Estimates for ideal, clean interfaces

[ML-predicted r2SCAN+rVV10] Ru2Si(001) (Pnma)/Ca3WO6(010) (P2_1/c) interface (remark: this method failed a lab check: work of separation): work of separation = 1.84 J/m²
[ML-predicted r2SCAN+rVV10] Li3PO4(110) (lithiophosphate structure)/Ru(0001) interface (remark: this method failed a lab check: a work of adhesion's change between two substrates): work of separation = 0.8 J/m²
[ML-predicted r2SCAN+rVV10] HgCdTe2(100) (P-4m2) [zincblende (110)]/CaCN2(01-12) (R-3m) interface: work of separation = 0.33 J/m²
[ML-predicted r2SCAN+rVV10] V-ended VB2(0001) (aluminium diboride structure)/Ca(111) interface (remark: this method has passed no lab check, and failed one on pairs that react): work of separation = 2.13 J/m²
[ML-predicted r2SCAN+rVV10] Fm-3m LaS(100) on Fdd2 Sr3P4(010) (remark: this method failed a lab check: work of separation): work of separation = 0.73 J/m²
[ML-predicted r2SCAN+rVV10] Sb(0001) on BaO(001) (rock salt structure) (remark: this method failed a lab check: a work of adhesion's change between two substrates): work of separation = 0.37 J/m²
[ML-predicted r2SCAN+rVV10] FePt(001) (P4/mmm)/CuBSe2(103) (I-42d) interface (remark: this method failed a lab check: work of separation): work of separation = 2.93 J/m²
[ML-predicted r2SCAN+rVV10] I4/mmm TiH2(101) on Pm-3m YAg(100): work of separation = 2.16 J/m²
[ML-predicted r2SCAN+rVV10] Ti3SiC2(0001) (P6_3/mmc)/Mg4Nb2O9(0001) (P-3c1) interface (remark: this method failed a lab check: work of separation): work of separation = 3.09 J/m²
[ML-predicted r2SCAN+rVV10] CaF2(111) (Fm-3m)/ZnS(111)B (F-43m) interface: work of separation = 0.53 J/m²
[ML-predicted r2SCAN+rVV10] Ta(100) (Im-3m)/MoO2(101) (P4_2/mnm) interface: work of separation = 3.88 J/m²
[ML-predicted r2SCAN+rVV10] Mo3Si(100) (Pm-3n)/WC(11-20) (P-6m2) interface: work of separation = 5.55 J/m²
[ML-predicted r2SCAN+rVV10] YCuO2(11-20) (P6_3/mmc)/SrN6(001) (Fddd) interface: work of separation = 1.02 J/m²
[ML-predicted r2SCAN+rVV10] Ir(110) (Fm-3m)/Na2HgO2(110) (I4/mmm) interface (remark: this method failed a lab check: work of separation): work of separation = 2.1 J/m²
[ML-predicted r2SCAN+rVV10] LuS(100) (Fm-3m)/CuScO2(11-20) (P6_3/mmc) interface (remark: this method failed a lab check: work of separation): work of separation = 1.06 J/m²
[ML-predicted r2SCAN+rVV10] InGaO3(11-20) (P6_3/mmc)/PrOCl(001) (P4/nmm) interface: work of separation = 0.63 J/m²